Compound	Symmetry	Case	Method	Remark	Result
Ca<sub>2</sub>O<sub>3</sub>V	C2/m, no. 12	niobium at an interstitial site	an ML model of the study of a defect (r²SCAN, against HSE06's band edges)	further charges may be stable	formation energy of the defect with the Fermi level at mid-gap, under growth conditions that favour it 6.71 eV
Al<sub>3</sub>As<sub>3</sub>Be<sub>2</sub>Te<sub>2</sub>	R3m, no. 160	substitutional platinum impurity at the arsenic site, growth conditions most conducive to defect formation	ML-r²SCAN+rVV10 with HSE06 band edges	further charges may be stable	formation energy with the Fermi level at midgap 2.24 eV
As<sub>2</sub>Se<sub>3</sub>	Pnma, no. 62	selenium vacancy, growth conditions most conducive to defect formation	ML-r²SCAN+rVV10 with HSE06 band edges	further charges may be stable	formation energy with the Fermi level at midgap 0.82 eV
Cd<sub>2</sub>MgTe<sub>3</sub>	Cc, no. 9	substitutional silver impurity at the magnesium site, growth conditions most conducive to defect formation	ML-r²SCAN+rVV10 with HSE06 band edges	further charges may be stable	formation energy with the Fermi level at midgap 0.30 eV
GeO<sub>8</sub>Zr<sub>3</sub>	I-42m, no. 121	substitutional carbon impurity at the oxygen site, growth conditions most conducive to defect formation	ML-r²SCAN with HSE06 band edges	further charges may be stable	formation energy with the Fermi level at midgap 4.59 eV
MgF2	Pbcn	interstitial H, in the growth that favours it most	ML-r²SCAN with HSE06 band edges	further charges may be stable	formation energy with the Fermi level at midgap 1.61 eV
BeSiN2	P212121	As on N's site, in the growth that favours it most	ML-r²SCAN with HSE06 band edges	further charges may be stable	formation energy with the Fermi level at midgap 4.77 eV
MnS2	Pa-3	interstitial S, in the growth that favours it most	ML-r²SCAN+rVV10 with HSE06 band edges	further charges may be stable	formation energy with the Fermi level at midgap 1.73 eV